Machine-learning estimates, not calculations

Crystal	Space group	Case	Theory	Result
C	Fd-3m	As on C's site next to Zn on C's site	ML-estimated HSE06	E_bind (As_C• + Zn_C′ → (As_C-Zn_C)×, positive means attraction) 1.75 eV
wurtzite gallium(III) nitride	P6_3mc	Ga interstitial neighboring interstitial vanadium	ML-predicted HSE06	E_bind (Fermi energy at mid-gap, positive means attraction) -0.49 eV
zinc-blende GaP	F-43m	Sb on Ga's site next to Si on P's site	surrogate HSE06	E_bind (Fermi energy at the conduction band edge, positive means attraction) 0.34 eV
monoclinic gallia	-	substitutional Cd impurity at the Ga site neighboring a substitutional Li impurity at the Ga site	ML-predicted HSE06	E_bind (Cd_Ga′ + Li_Ga′ → (Cd_Ga-Li_Ga)′′, positive means attraction) -0.1 eV
α-quartz silicon dioxide	P3_221	O monovacancy neighboring interstitial Cu	ML-estimated HSE06	E_bind (Fermi energy at the valence band edge, positive means attraction) -2.41 eV
4H-carborundum	P6_3mc	substitutional Mg impurity at the C site neighboring interstitial Na	surrogate HSE06	E_bind (Mg_C× + Na_i• → (Mg_C-Na_i)•, positive means attraction) 0.83 eV
zinc-blende InP	F-43m	Sn on In's site next to Te on P's site	surrogate HSE06	E_bind (Sn_In• + Te_P• + 2 e⁻ → (Sn_In-Te_P)×, positive means attraction) -0.42 eV
sinoite (disilicon dinitride oxide)	-	substitutional Cu impurity at the Si site neighboring a substitutional Sn impurity at the Si site	ML-estimated HSE06	E_bind (Cu_Si′′′ + Sn_Si′′ → (Cu_Si-Sn_Si)′′′′′, positive means attraction) -1.93 eV
zinc-blende gallium(III) arsenide	-	As-on-Ga antisite defect neighboring a substitutional Zr impurity at the Ga site	estimated HSE06	E_bind (neutral defects, positive means attraction) 0.24 eV
rutile germanium oxide	-	substitutional La impurity at the Ge site neighboring a substitutional Sn impurity at the Ge site	ML-HSE06	E_bind (La_Ge• + Sn_Ge× → (La_Ge-Sn_Ge)•, positive means attraction) 0.11 eV
MgO (magnesia)	Fm-3m	substitutional F impurity at the O site neighboring interstitial Ni	ML-HSE06	E_bind (Fermi energy at the valence band edge, positive means attraction) -1.41 eV
BN	F-43m	interstitial Cr next to interstitial Li	ML-estimated HSE06	E_bind (neutral defects, positive means attraction) 2.47 eV
2H-molybdenum(IV) sulfide	-	substitutional B impurity at the Mo site neighboring a Mo interstitial	surrogate HSE06	E_bind (B_Mo′′ + Mo_i• → (B_Mo-Mo_i)′, positive means attraction) 3.1 eV
monoclinic hafnium dioxide	-	substitutional Se impurity at the O site neighboring interstitial K	surrogate HSE06	E_bind (neutral defects, positive means attraction) 0.37 eV
CuAu-I ordered InGaAs2	P-4m2	vacancy of In next to a vacancy of In, an ordered alloy	estimated HSE06	E_bind (neutral defects, positive means attraction) 1.22 eV
cubic yttrium(III) oxide	Ia-3	substitutional Ge impurity at the Y site neighboring interstitial Co	surrogate HSE06	E_bind (Ge_Y′ + Co_i× → (Ge_Y-Co_i)′, positive means attraction) 0.99 eV
bixbyite indium sesquioxide	Ia-3	substitutional C impurity at the O site neighboring a substitutional S impurity at the O site	ML-estimated HSE06	E_bind (C_O•••• + S_O•• → (C_O-S_O)••••••, positive means attraction) -0.34 eV
rhombohedral LaAlO3	R-3c	Cl on O's site next to interstitial Al	estimated HSE06	E_bind (Cl_O• + Al_i••• → (Cl_O-Al_i)••••, positive means attraction) -0.29 eV
zinc-blende ZnTe	-	substitutional P impurity at the Te site neighboring a substitutional W impurity at the Zn site	ML-predicted HSE06	E_bind (P_Te′ + W_Zn•• → (P_Te-W_Zn)•, positive means attraction) 1 eV
α-Al2O3	R-3c	Mg on Al's site next to interstitial Co	ML-predicted HSE06	E_bind (neutral defects, positive means attraction) 6.71 eV
zincite (zinc(II) oxide)	-	substitutional C impurity at the O site neighboring a substitutional Si impurity at the Zn site	surrogate HSE06	E_bind (Fermi energy at mid-gap, positive means attraction) 0.95 eV
rutile SnO2	P42/mnm	Ga on Sn's site next to Ge on Sn's site	ML-predicted HSE06	E_bind (Ga_Sn× + Ge_Sn× → (Ga_Sn-Ge_Sn)×, positive means attraction) 0.24 eV
wurtzite aluminium nitride	-	substitutional Ca impurity at the Al site neighboring a substitutional Sc impurity at the Al site	ML-HSE06	E_bind (Ca_Al× + Sc_Al× → (Ca_Al-Sc_Al)×, positive means attraction) 0.01 eV
diamond cubic elemental silicon	Fd-3m	substitutional S dopant neighboring interstitial F	ML-HSE06	E_bind (Fermi energy at the conduction band edge, positive means attraction) 1.18 eV
ordered Hf0.5Zr0.5O2	Pc	substitutional Fe impurity at the Zr site neighboring a Zr-on-Hf antisite defect, an ordered alloy	ML-predicted HSE06	E_bind (Fermi energy at the conduction band edge, positive means attraction) -0.11 eV
diamond-cubic germanium	-	interstitial Li neighboring interstitial Ni	ML-predicted HSE06	E_bind (Li_i• + Ni_i× → (Li_i-Ni_i)•, positive means attraction) 0.11 eV
cubic scandium(III) oxide	-	substitutional Al impurity at the Sc site neighboring a substitutional Fe impurity at the Sc site	surrogate HSE06	E_bind (Al_Sc× + Fe_Sc′′ → (Al_Sc-Fe_Sc)′′, positive means attraction) 0.2 eV
monoclinic zirconium oxide	P2_1/c	substitutional Ga impurity at the Zr site neighboring a substitutional Ni impurity at the Zr site	surrogate HSE06	E_bind (Ga_Zr× + Ni_Zr• → (Ga_Zr-Ni_Zr)•, positive means attraction) 0.87 eV
alpha-calcium difluoride	-	substitutional Ga impurity at the F site neighboring a substitutional Sr impurity at the Ca site	ML-predicted HSE06	E_bind (Fermi energy at the conduction band edge, positive means attraction) 0.29 eV
Cu2O	Pn-3m	C on O's site next to interstitial H	ML-predicted HSE06	E_bind (C_O× + H_i× → (C_O-H_i)×, positive means attraction) 1.14 eV
α-SnO	P4/nmm	P on Sn's site next to Sb on Sn's site	surrogate HSE06	E_bind (neutral defects, positive means attraction) 0.66 eV
zinc-blende aluminium arsenide	F-43m	substitutional Hf impurity at the Al site neighboring an Al interstitial	ML-estimated HSE06	E_bind (Hf_Al× + Al_i• + e⁻ → (Hf_Al-Al_i)×, positive means attraction) 0.76 eV